Estimated by a model fitted to DFT

estimated r2SCAN+rVV10 gives a hexagonal La(0001)/monoclinic Pt5Se4(001) junction an ideal work of separation of 2.74 J/m².
estimated r2SCAN+rVV10 gives Pm-3m TiTc(111) on Pm-3m TmTl(110) an ideal work of separation of 3.14 J/m².
estimated r2SCAN+rVV10 gives Pbcn W2C(101) on P21/m V2O5(001) (remark: this method failed a lab check: work of separation) an ideal work of separation of 3.48 J/m².
estimated r2SCAN+rVV10 gives a tetragonal Y2Ge2O7(100)/cubic K2PtCl6(111) junction an ideal work of separation of 0.53 J/m².